Estimates for ideal, clean interfaces

Compound	Functional	Remark	Interfacial work of separation [J m-2]
cubic antiperovskite K3OI(100) deposited on tetragonal Ba3SiO5(001)	ML-r²SCAN+rVV10	-	1.01
orthorhombic SrCaSi(101) deposited on γ-Li3PO4(100)	ML-r²SCAN+rVV10	-	0.82
Cu3Au(111) on HfO2(210) (polar orthorhombic hafnia structure)	ML-r²SCAN+rVV10	this method failed a lab check: a work of adhesion's change between two substrates	1.04
Fddd Sc2Se3(001) on Pnma Sb2S3(100)	ML-r²SCAN+rVV10	-	0.4
Pm-3m Ba3SnO(100) on Pm-3m ZrRu(110)	ML-r²SCAN+rVV10	-	1.91
orthorhombic SrSi6N8(100) deposited on trirutile ZnSb2O6(100)	ML-r²SCAN+rVV10	-	3.86
WC-type ZrTe(10-11) deposited on tetragonal TaRu(101)	ML-r²SCAN+rVV10	-	2.96
Pm-3m TaIr3(100) on P4/nmm WO3(001)	ML-r²SCAN+rVV10	this method failed a lab check: work of separation	1.7
RhSi(110) with a Sb(0001) overlayer	ML-r²SCAN+rVV10	this method has passed no lab check, and failed one on pairs that react	0.93
high-temperature hexagonal BaAl2O4(10-10) deposited on rhombohedral ZnGeO3(0001)	ML-r²SCAN+rVV10	-	1.66
NbB(111) with a Re(0001) overlayer	ML-r²SCAN+rVV10	this method has passed no lab check, and failed one on pairs that react	5.1
SiC(100) [F-43m] deposited on cubic Hg3S2Cl2(100)	ML-r²SCAN+rVV10	-	2.55